# A fitted model's guesses for known or invented materials (not simulated directly)

formula & space group & functional & energy distance to the next-lowest conduction band with the same spin orientation [eV] \\
\hline
CoMoTeO6 & P21212 & ML-r2SCAN+U+rVV10 & 0.02 \\
trigonal La2Pa2CrPtO12 & #149 & ML-r2SCAN & 1.19 \\
orthorhombic NaFeCl3 & #63 & ML-r2SCAN+U & 0.01 \\
tetragonal Mg2Cu3NiTe6O24 & #87 & ML-r2SCAN & 0.43 \\
triclinic C14H20CoN18S2 & #2 & ML-r2SCAN+rVV10 & 0.84 \\
KAgCoF4 & I-4 & ML-r2SCAN+U+rVV10 & 2.04 \\
YCrSO6 & P-31c & ML-r2SCAN+U & 0.01 \\
monoclinic MnBiO2At & #4 & ML-r2SCAN+rVV10 & 0.21 \\
GdCrSeO6 & P-31c & ML-r2SCAN+U & 0.04 \\
monoclinic MgMnO(PO4) & #9 & ML-r2SCAN+U & 0.83 \\
monoclinic Li2ReBr6 & #12 & ML-r2SCAN+U & 0.05 \\
orthorhombic K2Co2PdS4 & #69 & ML-r2SCAN+rVV10 & 0.12 \\
monoclinic TlCrCl6 & #5 & ML-r2SCAN+U+rVV10 & 0.16 \\
monoclinic LiGaCr4S8 & #7 & ML-r2SCAN & 0.06 \\
Cd11Os4O24 & I41/a & ML-r2SCAN & 0.01 \\
orthorhombic Tl2PuF6 & #71 & ML-r2SCAN & 0.05 \\
Na2Ru(OH)6 & P-3 & ML-r2SCAN+rVV10 & 0.04 \\
monoclinic BaCdCuO3 & #12 & ML-r2SCAN & 0.05 \\
monoclinic C2H8I3MnP & #14 & ML-r2SCAN+rVV10 & 0.00 \\
trigonal BaMo(NbO4)2 & #147 & ML-r2SCAN+U & 1.34 \\
monoclinic ReBr2Cl6 & #15 & ML-r2SCAN+rVV10 & 0.02 \\
monoclinic CsAgMnCl4 & #11 & ML-r2SCAN+U+rVV10 & 0.69 \\
trigonal Ba2YMn2F11 & #145 & ML-r2SCAN+U+rVV10 & 0.71 \\
tetragonal MnZrTiO6 & #102 & ML-r2SCAN+U & 0.11 \\